Estimated by a model fitted to DFT

Q: What does ML-estimated r²SCAN+rVV10 give for Fm-3m Ir(111) on Pnma PdSi(101)?
A: The work of separation is 3.77 J/m².

Q: What does ML-estimated r²SCAN+rVV10 give for Fm-3m GeTe(110) on I-42d AgAlSe2(101)?
A: The work of separation is 0.44 J/m².

Task: estimate the ML-estimated r²SCAN+rVV10 result for Mg(10-11)/RbTbSe2(10-14) (remark: this method failed a lab check: work of separation).
Answer: work of separation 0.55 J/m²

Task: estimate the ML-estimated r²SCAN+rVV10 result for Sr2Nb5O9(001)/LaRh(001).
Answer: work of separation 2 J/m²

Task: estimate the ML-estimated r²SCAN+rVV10 result for Cmce BaB2Se6(001) on P-4m2 AlGaAs2(100) [zincblende (110)].
Answer: work of separation 0.31 J/m²

Q: What does ML-estimated r²SCAN+rVV10 give for Nb(110)/Li(111)?
A: The work of separation is 1.79 J/m².

Task: estimate the ML-estimated r²SCAN+rVV10 result for ScPd3(100)/NaYS2(10-14) (remark: this method failed a lab check: work of separation).
Answer: work of separation 1.59 J/m²

Q: What does ML-estimated r²SCAN+rVV10 give for Mn5Ge3(10-10)/TaAs(001)?
A: The work of separation is 3.75 J/m².

Task: estimate the ML-estimated r²SCAN+rVV10 result for P-6m2 WC(10-10) on Pnma Li3PO4(101) (remark: this method failed a lab check: work of separation).
Answer: work of separation 0.72 J/m²

Q: What does ML-estimated r²SCAN+rVV10 give for ThSe(100)/rhombohedral InSe(0001) (remark: this method failed a lab check: work of separation)?
A: The work of separation is 0.39 J/m².

Q: What does ML-estimated r²SCAN+rVV10 give for Rh(111) on RuB2(210) (ruthenium diboride structure) (remark: this method has passed no lab check, and failed one on pairs that react)?
A: The work of separation is 4.26 J/m².

Task: estimate the ML-estimated r²SCAN+rVV10 result for Fm-3m La(100) on Pm-3m TiRe(100).
Answer: work of separation 3.68 J/m²